Calculated results with some random noise added

A substitutional boron impurity at the carbon site neighboring a carbon interstitial in 4H-silicon carbide (space group P6$_3$mc, no. 186) was studied in approximate hybrid DFT (HSE06) (remark: B_C–C_i(+3) has rearranged away from the named sites), where its association energy (B$_{C}^{+1}$ + C$_{i}^{+2}$ -> (B$_{C}$–C$_{i}$)$^{+3}$, isolated defects minus complex) equals 4.8 eV.
Hf on Al's site next to interstitial N in wurtzite AlN (space group P63mc) was studied in approximate hybrid DFT (HSE06), where its association energy (neutral defects, isolated defects minus complex) equals 4.07 eV.
Within approximate hybrid DFT (HSE06), a substitutional fluorine impurity at the oxygen site neighboring a substitutional hafnium impurity at the aluminum site in θ-alumina (space group C2/m, no. 12) is found to have an association energy (F$_{O}^{-1}$ + Hf$_{Al}^{-1}$ -> (F$_{O}$–Hf$_{Al}$)$^{-2}$, isolated defects minus complex) of 1.39 eV.
Within approximate hybrid DFT (HSE06), a substitutional fluorine impurity at the oxygen site neighboring a substitutional fluorine impurity at the oxygen site in cubic yttrium oxide (space group Ia$\bar{3}$, no. 206) is found to have an association energy (F$_{O}^{-1}$ + F$_{O}^{0}$ -> (F$_{O}$–F$_{O}$)$^{-1}$, isolated defects minus complex) of 0.39 eV.
A substitutional carbon impurity at the gallium site neighboring a substitutional carbon impurity at the gallium site in alpha-gallium nitride was studied in approximate hybrid DFT (HSE06), where its association energy (C$_{Ga}^{+1}$ + C$_{Ga}^{+1}$ + e⁻ -> (C$_{Ga}$–C$_{Ga}$)$^{+1}$, isolated defects minus complex) equals 1.44 eV.
Within approximate hybrid DFT (HSE06), a substitutional carbon impurity at the oxygen site neighboring a hydrogen interstitial defect in monoclinic hafnium oxide (space group P2$_1$/c, no. 14) is found to have an association energy (neutral defects, isolated defects minus complex) of 4.3 eV.
A substitutional lithium impurity at the gallium site neighboring a lithium interstitial defect in beta-gallium oxide was studied in approximate hybrid DFT (HSE06), where its association energy (Fermi level at the conduction band minimum, isolated defects minus complex) equals 1.31 eV.
Within approximate hybrid DFT (HSE06), Mg on Sc's site next to Si on Sc's site in cubic Sc2O3 (space group Ia-3) (remark: the host may rearrange around Mg_Sc(+1)) is found to have an association energy (Mg$_{Sc}^{+1}$ + Si$_{Sc}^{+1}$ -> (Mg$_{Sc}$–Si$_{Sc}$)$^{+2}$, isolated defects minus complex) of 0.86 eV.
A substitutional boron impurity at the silicon site neighboring a substitutional magnesium impurity at the silicon site in beta-silicon nitride (space group P6$_3$/m, no. 176) was studied in approximate hybrid DFT (HSE06) (remark: the host may rearrange around B_Si–Mg_Si(+1)), where its association energy (Fermi level at the valence band maximum, isolated defects minus complex) equals 0.86 eV.
Substitutional aluminum neighboring a hydrogen interstitial defect in diamond cubic silicon was studied in approximate hybrid DFT (HSE06), where its association energy (Al$_{Si}^{-1}$ + H$_{i}^{+1}$ -> (Al$_{Si}$–H$_{i}$)$^{0}$, isolated defects minus complex) equals 0.66 eV.
Within approximate hybrid DFT (HSE06), a substitutional magnesium impurity at the zinc site neighboring an oxygen vacancy in IGZO (space group P2/m, no. 10) (an ordered alloy) is found to have an association energy (neutral defects, isolated defects minus complex) of -0.44 eV.
F on O's site next to N on O's site in rutile GeO2 (space group P42/mnm) was studied in approximate hybrid DFT (HSE06), where its association energy (neutral defects, isolated defects minus complex) equals 2.52 eV.
Within approximate hybrid DFT (HSE06), a substitutional yttrium impurity at the lanthanum site neighboring an oxygen interstitial in hexagonal lanthanum oxide (space group P$\bar{3}$m1, no. 164) (remark: the host may rearrange around O_i(+2)) is found to have an association energy (Y$_{La}^{0}$ + O$_{i}^{+2}$ -> (Y$_{La}$–O$_{i}$)$^{+2}$, isolated defects minus complex) of 0.77 eV.
N on O's site next to interstitial H in rhombohedral LaAlO3 (space group R-3c) was studied in approximate hybrid DFT (HSE06), where its association energy (N$_{O}^{-1}$ + H$_{i}^{+1}$ -> (N$_{O}$–H$_{i}$)$^{0}$, isolated defects minus complex) equals 1.66 eV.
Within approximate hybrid DFT (HSE06), a substitutional carbon impurity at the oxygen site neighboring a hydrogen interstitial defect in ordered Hf$_{0.5}$Zr$_{0.5}$O$_2$ (space group Pc, no. 7) (an ordered alloy) (remark: the host may rearrange around C_O–H_i(+7); C_O–H_i(+7) may not be converged; the host may rearrange around C_O(+6); C_O(+6) may not be converged) is found to have an association energy (C$_{O}^{+6}$ + H$_{i}^{+1}$ -> (C$_{O}$–H$_{i}$)$^{+7}$, isolated defects minus complex) of -0.38 eV.
Within approximate hybrid DFT (HSE06), a gallium-on-arsenic antisite neighboring an arsenic vacancy in zinc-blende gallium arsenide (remark: Ga_As–v_As can rearrange into a lower defect; v_As can rearrange into a lower defect) is found to have an association energy (Fermi level in the middle of the gap, isolated defects minus complex) of 0.94 eV.